Estimated by a model fitted to DFT

alpha-quartz SiO2 (P3221), single Mg atom replacing Si directly beside the Cu_i defect / estimated HSE06 / binding energy evaluated at mid-gap 2.9 eV
β-Ga2O3, Cl on the O site paired with La on the Ga site / estimated HSE06 / binding energy when E_F lies at the host's own trapped hole's level -0.2 eV
HfO2 (P2_1/c, #14), vanadium hopping between interstitial positions, monoclinic, q=+1 / surrogate r2SCAN meta-GGA / migration barrier 2.81 eV
zinc-blende GaAs (F-43m), complex of a B_Ga substitution and beryllium in place of one gallium atom / ML-predicted HSE06 / binding energy with the Fermi level at mid-gap -0.07 eV
4H-SiC, chlorine atom occupying a carbon site beside a barium atom occupying a silicon site / ML-HSE06 / energy gain upon Ba_Si(-2) + Cl_C(+3) → Ba_Si–Cl_C(+1) 3.9 eV
tetragonal SrTiO3 (I4/mcm), Zn_Ti substitution beside La at a Ti site / estimated HSE06 / binding energy of the complex formed via La_Ti(-1) + Zn_Ti(-2) → La_Ti–Zn_Ti(-3) -0.08 eV
NiSi2 (Fm-3m), H migration by the vacancy mechanism, fluorite-type, on Ni's site, paired with a vacancy of Ni / estimated r2SCAN / diffusion barrier 1.97 eV
cubic InP (F-43m), substitutional Li on the In sublattice beside Cl substituting for P / ML-estimated HSE06 / binding energy (Fermi level at the valence band's top) 1.42 eV
BN (F-43m), substitutional P on the N sublattice beside an In atom occupying a B site / ML-estimated HSE06 / binding energy (positive if they attract) (between neutral defects) -0.67 eV
ZrSiO4 (I41/amd), As in interstitial configuration [-1], zircon-type / ML-estimated r2SCAN / kinetic barrier to long-range diffusion 0.7 eV
zinc-blende GaP, one Fe atom in an interstitial position next to a single Li interstitial / surrogate HSE06 (remark: shallow levels aren't counted) / transition level above valence band (+2/+1) 0.72 eV
Si2N2O (Cmc21), As on O's site next to C on N's site / ML-estimated HSE06 / E_B (neutral) 0.73 eV
m-ZrO2, Hf replacing a Zr atom next to substitutional P on the Zr sublattice / ML-predicted HSE06 (remark: shallow levels aren't counted) / -1/-3 thermodynamic level (from VBM) 4.89 eV
hexagonal La2O3 (P-3m1), vacancy of La next to interstitial vanadium (V, which isn't a vacancy) / ML-hybrid DFT (HSE06) / binding energy E_b (positive if bound) for V_La³⁻ + vanadium_i⁰ ⇌ (V_La–vanadium_i)³⁻ 0.93 eV
In0.5Ga0.5As, with In and Ga in alternate (001) planes (the real alloy is mostly random), Zn_Ga-Cr_i complex / ML-estimated HSE06 / complex binding energy for total charge 0 0.5 eV
rutile SnO2, Fe(i) carrying total charge +3 / surrogate r2SCAN / hopping barrier for long-range diffusion 0.53 eV
Si-I, one C atom in an interstitial position in the first coordination shell of the Cr interstitial / surrogate HSE06 (remark: shallow levels aren't counted) / transition level above valence band (+1/0) 0.25 eV
bixbyite In2O3, substitutional Ti on the In site directly beside Mn at an interstitial site / ML-estimated HSE06 (remark: shallow levels aren't counted) / ε(+3/+2) − E_V 1.58 eV
crystalline InGaZnO4, with Ga and Zn ordered in rows, nearest-neighbor pair of W replacing an In atom and Ba on the In site / estimated HSE06 / stabilization energy of the pair in Ba_In(-1) + W_In(+3) → Ba_In–W_In(+2) 1.22 eV
zinc-blende ZnS, nearest-neighbour pair of the Y-on-Zn substitution and H at an interstitial site / ML-HSE06 / binding energy of the neutral pair 2.69 eV
zinc-blende SiGe (F-43m), nearest-neighbor pair of S substituting for Si and an As_Si substitution, an ordered alloy / ML-estimated HSE06 (remark: shallow levels aren't counted) / +3/+2 level relative to the VBM 0.09 eV
cubic Sc2O3 (Ia-3), Ni on Sc's site next to interstitial Fe / ML-estimated HSE06 / fixed-charge binding energy for Ni_Sc(-1) + Fe_i(+1) → Ni_Sc–Fe_i(0) 0.98 eV
α-quartz GeO2 (P3121), complex of Ga occupying one O site and La substituting for Ge at nearest-neighbour separation / ML-estimated HSE06 (remark: shallow levels aren't counted) / +2/+1 thermodynamic level (from VBM) 2.86 eV
wurtzite GaN (P63mc), Se atom occupying a N site next to an O interstitial / ML-predicted HSE06 / binding energy (positive if they attract) (between neutral defects) 0.69 eV
cubic CeO2, Mg on Ce's site next to Na on Ce's site / ML-predicted HSE06 / fixed-charge binding energy (q = -3) 0.63 eV
rhombohedral LiTaO3, Mn atom at an interstitial site carrying total charge 0 / surrogate r2SCAN / diffusion barrier 1.14 eV
wurtzite AlN, nearest-neighbour pair of a single Sc atom replacing Al and an interstitial Ni atom / surrogate HSE06 / E_B (neutral) 0.33 eV
wurtzite ZnO, extra, interstitial H atom beside C in place of one O atom / ML-predicted HSE06 / complex binding energy, C_O(0) + H_i(+1) → C_O–H_i(+1) 0.46 eV
α-Al2O3, substitutional Mg on the Al sublattice paired with a P atom occupying an O site / estimated HSE06 / charge-conserving binding energy for Mg_Al(-1) + P_O(+5) → Mg_Al–P_O(+4) 3.04 eV
HfZrO4, Bi on interstitial sites [+3], ordered ferroelectric / ML-estimated r2SCAN / hopping barrier for long-range diffusion 1.93 eV
TiO2 (P42/mnm), tungsten migration by the interstitial mechanism, rutile, charge +3 / ML-r2SCAN / activation energy for migration 1.89 eV
diamond, Fe at an interstitial site with one Be atom in an interstitial position as its nearest neighbour / surrogate HSE06 (remark: shallow levels aren't counted) / transition level above valence band (0/-1) 4.8 eV